crystal	space group	system	functional	remark	result
Ta2Fe3Sn3Mo2	P21	-	ML-r²SCAN	-	estimated bandgap 0.00 eV
V3Cr3Ge2	R32	(10-11) surface plane	ML-RPBE	-	E_ads(O) from RPBE -2.09 eV
Sm3DyHo4	Pmn21	Dy and Sm on each other's sites, charge: 0	ML-r²SCAN	-	energy required to interchange two atoms on nearby lattice sites -0.07 eV
Gd2SnS4	P21	-	ML-HSE	-	ε_inf 7.98
Ge2ZrO6	P-31m	-	ML-r²SCAN, quasi-harmonic to first order	-	r2SCAN-calculated average linear thermal expansivity at T = 300 K 4.8 ppm/°C
MgRhSn2	Cmcm	neutral rhodium vacancy defect (Vac_Rh), Rh-rich	ML-r²SCAN	-	E_f 2.11 eV
amorphous Nb42Y38Zr20 oxide	-	-	ML-r²SCAN+rVV10	a learned potential made the glass	tensile modulus 106 GPa
MgRhBi2	P-3m1	(20-21) surface plane	ML-r²SCAN	-	vacuum work function 4.05 eV
tetragonal NbAs(103) on fcc Pd(111)	-	-	ML-r²SCAN+rVV10	this method failed a lab check	work per unit area to separate the interface into two free surfaces 3.22 J/m2
Al0.0625Ga0.9375As0.25P0.75/GaP0.125As0.875 heterojunction, strained to InP (001)	-	-	ML-HSE06 with spin–orbit coupling	this method failed a lab check	valence band offset of Al0.0625Ga0.9375As0.25P0.75 with respect to GaAs0.875P0.125 -0.16 eV
Ag(001) in contact with Li-terminated LiAlO2(101)	-	-	ML-r²SCAN+rVV10 with HSE06 band edges	-	n-type Schottky barrier 2.90 eV
cubic BaZrO3(100)/tetragonal AgLaOS(001) heterointerface	-	-	ML-r²SCAN+rVV10 with HSE06 band edges	-	valence band offset of BaZrO3 with respect to AgLaOS -1.42 eV
LiHgNpO5	C2/c	Np on Li's site, in the growth that favours it most	ML-r²SCAN with HSE06 band edges	further charges may be stable	E_form (EF at midgap) 2.05 eV
amorphous Ge64S14Te22	-	-	ML-r²SCAN+rVV10	a learned potential made the glass	tensile modulus 45.3 GPa
β′-NbRu(101)/cubic Li3Sb(110) contact, fit 3	-	-	ML-r²SCAN+rVV10 with HSE06 band edges	this method failed a lab check	n-type Schottky barrier 0.36 eV
Al0.0625Ga0.9375As0.8125P0.1875/Hg0.4375Cd0.4375Mg0.125S0.6875Se0.125Te0.1875 heterojunction, strained to Ge (110)	-	-	ML-HSE06 with spin–orbit coupling	this method failed a lab check	conduction band offset of Hg0.4375Cd0.4375Mg0.125S0.6875Se0.125Te0.1875 with respect to Al0.0625Ga0.9375As0.8125P0.1875 -0.86 eV
ordered BeZn2.25Hg0.75Te4	P43212	-	ML-HSEsol	-	ε(0) 11.1
hexagonal AlN(10-10)/sillenite Bi12SiO20(100) heterointerface	-	-	ML-r²SCAN+rVV10 with HSE06 band edges	-	valence band offset of AlN with respect to Bi12SiO20 0.28 eV
Mg5Hf2Ta3Os10	I4/mmm	(112) surface plane	ML-GGA-PBEsol	-	surface energy σ 2.86 J/m2
ErGa2/Si(110) metal-semiconductor junction	-	-	ML-r²SCAN	-	specific interfacial energy 0.71 J/m2
PbFCl-type BaHCl(001)/zinc-blende AlSb(100) heterointerface, fit 2	-	-	ML-r²SCAN+rVV10 with HSE06 band edges	-	valence band offset of BaHCl with respect to AlSb -2.41 eV
Ba2LuGaSe5	Cmc21	-	ML-r²SCAN	-	ε_inf 5.99
Zr3Fe/SiGe(100) metal-semiconductor junction	-	-	ML-r²SCAN with HSE06 band edges	this method failed a lab check	n-type Schottky barrier 0.44 eV
CaBeSi2S6	Pbcn	-	ML-r²SCAN+rVV10	-	lattice contribution to the thermal conductivity at 300 K (directional average, single isotope per element, r2SCAN + BTE) 1.79 W/mK
Zn0.125Cd0.1875Mg0.6875Se/Hg0.5Cd0.5S0.8125Te0.1875 on InP(001)	-	-	ML-HSE06 with spin–orbit coupling	this method failed a lab check	valence band offset of Zn0.125Cd0.1875Mg0.6875Se with respect to Hg0.5Cd0.5S0.8125Te0.1875 -0.74 eV
In0.375Ga0.625As0.8125Sb0.1875/CdS heterojunction, strained to ZnSe0.5Te0.5 (110)	-	-	ML-HSE06 with spin–orbit coupling	this method failed a lab check	valence band offset of In0.375Ga0.625As0.8125Sb0.1875 with respect to CdS 1.65 eV
Ta2VGe5	C2/c	-	ML-r²SCAN+U	-	formation energy per atom -0.17 eV/atom
lithium zinc nitride	P21/c	lithium on the zinc site (Li_Zn)	ML-DD-RSH-CAM	further charges may be stable	(0/+) charge transition level above the VBM 0.39 eV
NbZn3 on AlSb(001)	-	-	ML-r²SCAN with HSE06 band edges	this method failed a lab check	n-type Schottky barrier 1.04 eV
ScTiRu4AlSi	P4/mmm	(100) surface plane	ML-r²SCAN	-	surface energy σ 2.25 J/m2
ordered ZnSnAs1.5P0.5	C2	-	ML-r²SCAN	-	G-modulus 37.8 GPa
Mg2Te6Se6S13O13	P21	-	ML-r²SCAN	-	ε_inf 5.48